Surrogate-model predictions

{"compound": "film of orthorhombic BaPd(010) on tetragonal CuAl₂(110)", "method": "ML-r2SCAN+rVV10", "work of separation [J m-2]": 1.64}
{"compound": "film of tetragonal NbAs(001) on B3 BeTe(110)", "method": "ML-r2SCAN+rVV10", "remark": "this method failed a lab check: work of separation", "work of separation [J m-2]": 1.79}
{"compound": "film of full-Heusler Co₂MnSn(111) on Cu3Au-type HfIr₃(111)", "method": "ML-r2SCAN+rVV10", "work of separation [J m-2]": 4.67}
{"compound": "film of β-Ta₂N(0001) on rhombohedral Bi(011̄5)", "method": "ML-r2SCAN+rVV10", "work of separation [J m-2]": 2.45}
{"compound": "P63/mmc Hf2S(0001) on I4/mmm TiH2(101)", "method": "ML-r2SCAN+rVV10", "work of separation [J m-2]": 2.76}